Estimates, from a fitted model

# ML-estimated elastic constant C11 [gigapascals]; ML-estimated heat conductivity [W/(m K)]; ML-estimated formation enthalpy [eV atom⁻¹]; ML-estimated bulk modulus [GPa]; ML-estimated linear thermal expansivity [10⁻⁶/K]
LiBrO₃ = 67 1.43 -0.74 30.4 43
Nd₀.₉₈Ce₀.₀₂ = 54 10.2 -0.04 32.3 13
Ir₀.₉₆Mn₀.₀₄ (Fm-3m) = 543 88 -0.01 345 6.9
Ta₀.₈₇Hf₀.₁₃ = 246 31.1 -0.03 178 6.6
Nb₃Ge₀.₀₁₈₄Sn₀.₉₀₁₆ = 243 10.6 -0.17 160 10
Mo₃Sn₄.₂Te₂.₈ (Im-3m) = 96 2.21 -0.18 62 12
CrNiO2 = 257 43.8 -1.70 170 9
BMo₆ = 449 38.7 -0.12 287 6.1
Nb₂Li₀.₇₃₁Se₀.₁₂₉ = 181 16.4 -0.07 129 11